## amorphous B70Sn30 oxynitride with 38% N
ML-r2SCAN+rVV10 results
remark: a learned potential made the glass
elastic modulus: 75 GPa

## VCuGe(11-21) (space group P-62m)
ML-RPBE results
E_ad of H using RPBE: -0.63 eV

## CaIr2Sn2 (space group I4/mmm)
ML-PBEsol + SOC results
electron-phonon resistivity at 300 K: 25.3 μΩ·cm

## KTlO2 (space group R-3m), N_O
ML-r2SCAN with HSE06 band edges results
remark: further charges may be stable
acceptor level (0/-1) above E_v: 1.58 eV

## ZrCoAl11 (space group C2/m)
ML-r2SCAN results
ħω_p: 5.01 eV

## La2RhZn7 (space group P-4m2)
ML-r2SCAN results
ħω_p: 4.17 eV

## Cr2MgSiSe2S2 (space group C2)
ML-r2SCAN+rVV10 results
B_0: 61 GPa

## Li3GaN2 (lithium gallium nitride) (space group Ibam)
ML-HSE06 results
high-frequency relative permittivity: 4.62